Surrogate-model predictions

[surrogate r²SCAN+rVV10] cubic ZnS(110)/cubic GeTe(110) interface: work of separation per unit area = 0.29 J/m^2
[surrogate r²SCAN+rVV10] film of Cu(001) on CaCO₃(101̄4) (calcite structure) (remark: this method failed a lab check: a work of adhesion's change between two substrates): interface separation energy = 0.69 J/m^2
[surrogate r²SCAN+rVV10] monoclinic YTaO₄(001)/cubic CuCl(100) interface: work of separation per unit area = 0.86 J/m^2
[surrogate r²SCAN+rVV10] I-42d CdSnP2(110) on F-43m CdTe(110): work of separation per unit area = 0.49 J/m^2
[surrogate r²SCAN+rVV10] cubic LuMg(110)/tetragonal Zr₂Ni(101) interface: work of separation per unit area = 2.7 J/m^2
[surrogate r²SCAN+rVV10] tetragonal InGaSb₂(001) [zincblende (100)]/tetragonal AgGaSe₂(101) interface: work of separation per unit area = 0.64 J/m^2
[surrogate r²SCAN+rVV10] GdFeO3-type SrRuO₃(010)/tetragonal SrGa₄(101) interface: work of separation per unit area = 2.39 J/m^2
[surrogate r²SCAN+rVV10] hexagonal WS₂(0001)/hexagonal GaN(101̄0) interface: work of separation per unit area = 0.39 J/m^2